Crystal	Method	Result
Pt7Cu on Ge(001)	ML-r2SCAN	specific interfacial energy -1.21 J/m²
rhombohedral LaAlO3(10-11)/orthorhombic La3TaO7(001) junction	ML-r2SCAN+rVV10 with HSE06 band edges	VBO (LaAlO3 − La3TaO7) -0.65 eV